# Machine-learning estimates (not first-principles results)

Q: What does ML-RPBE give for the (01-15) surface of Pd3Te2 (R32)?
A: The adsorption energy of HCOO by RPBE is -0.24 eV.

Q: What does ML-RPBE give for the (100) surface plane of copper telluride (Cu$_{3}$Te$_{4}$) (C2/m, #12)?
A: The adsorption energy of C by RPBE is 4.38 eV.